These calculated values have been blurred a little, so none is exact

Formula & Space group & System & Theory & Remark & Result \\
\hline
HfO2 & Pca21 & Sc on Hf's site next to Ti on Hf's site & approximate HSE & the host may rearrange around Sc_Hf–Ti_Hf(+1) & (0/+) charge transition level above the VBM -0.22 eV \\
HZO & Pc & $\mathrm{N_{O}}$–$\mathrm{Vac_{O}}$ pair, ordered arrangement of the alloy atoms & approximate HSE & the host may rearrange around N_O–v_O(+7); N_O–v_O(+7) may not be converged; N_O–v_O(+5) may not be converged; a level of N_O–v_O may be missing & (5+/7+) charge transition level above the VBM 0.73 eV \\